Calculated results with some random noise added

Crystal  System  Method  Activation energy for migration (within the (0 0 1) plane) [eV]
GaN  interstitial Ti [+3], wurtzite, unpaired electrons: 1  approximate HSE06  1.92